According to ML-r2SCAN, LiBa₂B₅O₁₀ [P2₁/m] has an electron density of states mass of 0.83 m_e.

According to ML-r2SCAN+U, ZnNi4O5 [C2/m] has an electron density of states mass of 0.33 m_e.

According to ML-r2SCAN+rVV10, GdI₂ [Pmn2₁] has an electron density of states mass of 5.2 m_e.

At the ML-r2SCAN level, CaCuScSe₃ [Cmcm] shows an electron density of states mass of 1.08 m_e.

At the ML-r2SCAN+rVV10 level, Si₅H₅N₉O₆ [P4mm] shows an electron density of states mass of 0.97 m_e.

According to ML-r2SCAN+rVV10, ordered NaIn₀.₅Ga₀.₅Se₂ [I4̄] has an electron density of states mass of 0.221 m_e.

According to ML-r2SCAN+rVV10, Cu₃Sc₃PaS₈ [R3̄m] has an electron density of states mass of 1.14 m_e.

According to ML-r2SCAN, Ba12Sr4CaSnO19 [P-1] has an electron density of states mass of 0.71 m_e.

According to ML-r2SCAN+U+rVV10, Cs₂MnCl₅ [Cm] has an electron density of states mass of 5.5 m_e.

At the ML-r2SCAN level, ordered Mg₀.₇₅Cd₀.₂₅Se [P4̄3m] shows an electron density of states mass of 0.201 m_e.

At the ML-r2SCAN+U+rVV10 level, CsLiMnF₆ [P312] shows an electron density of states mass of 19.2 m_e.

At the ML-r2SCAN level, LiPOS [Pbcm] shows an electron density of states mass of 1.51 m_e.